Estimated by a model fitted to DFT

{"compound": "R3̄m KLaTe₂(011̄2)/R3̄m KNdS₂(0001) junction", "method": "surrogate r2SCAN+rVV10", "work of separation per unit area [J/m2]": 0.25}
{"compound": "Pm3̄m TbHg(110)/P3̄m1 Li₂CeP₂(0001) junction", "method": "surrogate r2SCAN+rVV10", "remark": "this method failed a lab check: work of separation", "work of separation per unit area [J/m2]": 1.25}
{"compound": "Fm-3m Rh2P(110) on P212121 Ag2SiO3(001)", "method": "surrogate r2SCAN+rVV10", "remark": "this method failed a lab check: work of separation", "work of separation per unit area [J/m2]": 1.88}
{"compound": "AgMg(110) in contact with CrB-structured NbB(010)", "method": "surrogate r2SCAN+rVV10", "remark": "this method has passed no lab check, and failed one on pairs that react", "interface separation energy [J/m2]": 2.61}
{"compound": "I4/m Hf₅Te₄(110)/Pm3̄m MgAg(100) junction", "method": "surrogate r2SCAN+rVV10", "work of separation per unit area [J/m2]": 1.17}
{"compound": "Pm3̄m Sc₃InN(100)/Fd3̄m MgRh₂O₄(100) junction", "method": "surrogate r2SCAN+rVV10", "remark": "this method failed a lab check: work of separation", "work of separation per unit area [J/m2]": 6.14}
{"compound": "Pm3̄m VRh₃(110)/Pnma Ir₂Si(010) junction", "method": "surrogate r2SCAN+rVV10", "work of separation per unit area [J/m2]": 4.93}
{"compound": "Pm3̄m NdHg(111)/R3m InSe(0001) junction", "method": "surrogate r2SCAN+rVV10", "remark": "this method failed a lab check: work of separation", "work of separation per unit area [J/m2]": 1.42}
{"compound": "Fm3̄m Pd(110)/I4/mmm HfH₂(101) junction", "method": "surrogate r2SCAN+rVV10", "work of separation per unit area [J/m2]": 3.84}
{"compound": "Pm-3m ErMg(100) on P6/mmm LaCu2(10-11)", "method": "surrogate r2SCAN+rVV10", "work of separation per unit area [J/m2]": 2.17}
{"compound": "Pnnm FeP₂(101)/F4̄3m AlAs(100) junction", "method": "surrogate r2SCAN+rVV10", "work of separation per unit area [J/m2]": 2.21}
{"compound": "Cu₃Au(111) in contact with Ga₂O₃(0001) (corundum type)", "method": "surrogate r2SCAN+rVV10", "remark": "this method failed a lab check: a work of adhesion's change between two substrates", "interface separation energy [J/m2]": 1.44}